Machine-learning estimates, not calculations

Calculations on Fe on Al's site next to W on Al's site in theta-Al2O3 with surrogate HSE06 yield an energy released by the reaction Fe_Al(0) + W_Al(+3) → Fe_Al–W_Al(+3) of -0.09 eV. With ML-estimated HSE06, we obtain for the As_Ga-Ti_Ga complex in ZB GaAs a binding energy (attraction positive) for As_Ga(0) + Ti_Ga(0) → As_Ga–Ti_Ga(0) of 0.21 eV. With ML-HSE06, we obtain for the nearest-neighbour configuration of the Ga-on-N substitution and the Be-on-B substitution in bulk hexagonal BN a stabilization energy of the pair in Be_B(-1) + Ga_N(+2) → Be_B–Ga_N(+1) of 3.62 eV. Calculations on the Cl_Ge-P_Ge complex in diamond-cubic Ge (space group Fd-3m) with estimated HSE06 yield a binding energy, neutral complex from neutral partners of 1.32 eV. With ML-estimated HSE06, we obtain for the C interstitial immediately neighbouring Cl occupying one S site in molybdenite (MoS2) (space group P63/mmc) a binding energy of the 0 complex of 0.78 eV. Calculations on Al substituting for C paired with the Cu interstitial at nearest-neighbour distance in cubic diamond (C) with estimated HSE06 yield a reaction energy gain for Al_C(0) + Cu_i(+1) → Al_C–Cu_i(+1) of 1.22 eV. Calculations on a nearest-neighbor pair of an extra, interstitial Co atom and substitutional As on the N sublattice in wurtzite AlN (space group P63mc) with ML-HSE06 yield a binding energy (positive if they attract) (As_N(+1) + Co_i(+2) → As_N–Co_i(+3)) of -0.01 eV. With estimated HSE06, we obtain for the 1NN complex of the Hf monovacancy with the V_Hf defect in monoclinic HfO2 a binding energy (positive if they attract) (v_Hf(-1) + v_Hf(-1) → v_Hf–v_Hf(-2)) of 1.62 eV.